Estimated by a model fitted to DFT

formula & method & remark & work of separation W$_{sep}$ [J/m²] \\
\hline
P-3m1 TiSe2(0001) on Fm-3m LiI(111) & ML-r2SCAN+rVV10 & this method failed a lab check: work of separation & 0.28 \\